Estimated by a model fitted to DFT

{"formula": "monoclinic ZrO2", "sg": "P21/c", "case": "first-neighbour pair formed by substitutional Sc on the Zr site and Si at a site normally held by O", "xc": "estimated HSE06", "remark": "shallow levels aren't counted", "+3/+1 thermodynamic level below the CBM [eV]": 2.14}
{"formula": "baddeleyite-type HfO2", "case": "P in place of one O atom beside an In_Hf substitution", "xc": "ML-HSE06", "remark": "shallow levels aren't counted", "depth of the +6/+4 level below the CBM [eV]": 4.43}
{"formula": "InGaZnO4", "sg": "P2/m", "case": "nearest-neighbor pair of W on the Ga site and a Re atom occupying an In site, an ordered alloy", "xc": "ML-estimated HSE06", "remark": "shallow levels aren't counted", "charge transition level (+3/+2) below the conduction band minimum [eV]": 0.71}